Approximate values: calculated results with some random noise added.

The metastable (3+/2+) defect level above the top of the valence band that approximate DFT (r2SCAN) assigns to N on O's site next to W on Hf's site in HfZrO4 (Pc, an ordered alloy) (remark: a level of N_O–W_Hf may be missing) is 0.44 eV.
Density functional theory with approximate DFT (r2SCAN) puts the metastable (3+/2+) defect level above the top of the valence band for the (N(O) + C(Al)) complex in alpha-alumina (No. 167) at about 0.8 eV.
Note that the approximate hybrid DFT (HSE06) metastable (3+/2+) defect level above the top of the valence band for the (Mg(Ga) + C(N)) complex in alpha-gallium nitride is 0.16 eV.
Density functional theory with approximate hybrid DFT (HSE06) puts the metastable (2−/3−) defect level above the top of the valence band for the (V(Si) + Sn(Si)) complex in α-quartz silica (No. 154) (remark: Sn_Si–v_Si(-2) can rearrange into a lower defect; Sn_Si–v_Si(-2) may not be converged; Sn_Si–v_Si can rearrange into a lower defect) at 5.6 eV.
We report the approximate DFT (r2SCAN) metastable (+/0) defect level above the top of the valence band for Al on Zn's site next to interstitial H in zinc-blende ZnS (F-43m) as 0.3 eV.
Based on approximate hybrid DFT (HSE06), the metastable (3−/4−) defect level above the top of the valence band for Sr on Hf's site next to W on Hf's site in HfZrO4 (Pc, an ordered alloy) is estimated at about 5.36 eV.
If approximate hybrid DFT (HSE06) is used for the (Ga(Si) + C(O)) complex in alpha-quartz silica (No. 154) (remark: C_O–Ga_Si(+3) can rearrange into a lower defect; C_O–Ga_Si(+3) may not be converged; C_O–Ga_Si can rearrange into a lower defect; the host may rearrange around C_O–Ga_Si(+3)), the resulting metastable (3+/2+) defect level above the top of the valence band is about 2.67 eV.
